Estimates, from a fitted model

# ML-estimated incompressibility [GPa]; ML-estimated enthalpy of formation from the elements [eV/atom]; ML-estimated Debye temperature [K]; ML-estimated modulus of rigidity [GPa]
Fe3C0.08N1.02 is 171, -0.07, 422, 71
Na2SnF6 (sodium hexafluorostannate) (No. 225) is 30.3, -2.90, 297, 16.5
TaVCr2O8 (P42/mnm) is 154, -2.59, 565, 100
Ce6S4IN3 is 68, -2.22, 258, 35.6
Nb0.07Mo0.93 is 260, -0.02, 446, 124
Al2CaPr2O7 is 167, -3.62, 592, 107
Na2Fe(SeO4)2 is 52, -1.39, 372, 25.9
Ba10P6O26H2 is 69, -3.10, 333, 29.7
Sr2Fe2NiSb4O12 is 71, -1.87, 326, 34.0
SSi3 is 39.4, -0.29, 395, 28.4
VSb3 is 72, -0.13, 234, 36.4
Ag2ZrS3 is 55, -0.94, 199, 19.0
Fe3P0.26S0.74 is 140, -0.24, 337, 48.4
SeFe4Sb12 (No. 204) is 88, -0.12, 286, 55
Gd2Sr2GeO7 is 124, -3.24, 405, 59
AlGa3SiC4 is 160, -0.03, 618, 100